Learned estimates of DFT results for known or invented materials (not first-principles results):

* pyrochlore Cd$_2$Nb$_2$O$_7$: ML-r2SCAN meta-GGA shear modulus G 84 GPa